NdSi₆Tc₃Ru (space group P-42m); ML-r2SCAN meta-GGA; bulk modulus: 188 GPa
K3YIr6O19 (space group R3); ML-r2SCAN meta-GGA; bulk modulus: 96 GPa
C₉H₁₁N₃O₃S₂ (space group P-1); ML-r²SCAN+rVV10; bulk modulus: 14.2 GPa
Tb2BeSi2 (space group P4/mbm); ML-r2SCAN meta-GGA; bulk modulus: 92 GPa